ML-r2SCAN+rVV10 shifted to the HSE06 gap predicts that BaTeS3 [P2_1/m, no. 11] has an ideal solar cell efficiency η (thickness L = 0.5 μm, direct absorption) of 18.6 %. ML-r2SCAN+U shifted to the HSE06 gap gives Sc2GaRhO6 [R3, no. 146] an ideal solar cell efficiency η (thickness L = 0.5 μm, direct absorption) of 0.2 %. ML-r2SCAN+rVV10 shifted to the HSE06 gap gives CeNI [R-3m, no. 166] an ideal solar cell efficiency η (thickness L = 0.5 μm, direct absorption) of 18.3 %. ML-r2SCAN shifted to the HSE06 gap gives Sr3CaAs8O24 [P1] an ideal solar cell efficiency η (thickness L = 0.5 μm, direct absorption) of 0.0 %. ML-r2SCAN shifted to the HSE06 gap gives PbErAuTe3 [Pnma, no. 62] an ideal solar cell efficiency η (thickness L = 0.5 μm, direct absorption) of 23.2 %. ML-r2SCAN+rVV10 shifted to the HSE06 gap gives Mg3Te2S [Cc, no. 9] an ideal solar cell efficiency η (thickness L = 0.5 μm, direct absorption) of 1.8 %. ML-r2SCAN+rVV10 shifted to the HSE06 gap predicts that ZnF2·2H2O [C2/m, no. 12] has an ideal solar cell efficiency η (thickness L = 0.5 μm, direct absorption) of 0.0 %. ML-r2SCAN+U shifted to the HSE06 gap predicts that BaBiNi2O6(O2) [P1, no. 1] has an ideal solar cell efficiency η (thickness L = 0.5 μm, direct absorption) of 22.2 %. ML-r2SCAN+U shifted to the HSE06 gap predicts that Pa5Sn3Bi5Pb2O30 [C2] has an ideal solar cell efficiency η (thickness L = 0.5 μm, direct absorption) of 1.7 %. ML-r2SCAN shifted to the HSE06 gap predicts that BaTiSn4GeO13 [P2_1/m, no. 11] has an ideal solar cell efficiency η (thickness L = 0.5 μm, direct absorption) of 0.0 %. ML-r2SCAN+rVV10 shifted to the HSE06 gap predicts that sodium fluoride [I4/mmm, no. 139] has an ideal solar cell efficiency η (thickness L = 0.5 μm, direct absorption) of 0.2 %. ML-r2SCAN+rVV10 shifted to the HSE06 gap gives Cs2SrHf2Br12 [C2/m, no. 12] an ideal solar cell efficiency η (thickness L = 0.5 μm, direct absorption) of 0.1 %.